Estimates from a network trained on simulations for real and hypothetical materials (not first-principles results):

| formula | functional | remark | Young's modulus [GPa] |
|---|---|---|---|
| amorphous Ge39Si18Sb16Te27 | ML-r2SCAN+rVV10 | a learned potential made the glass | 43.2 |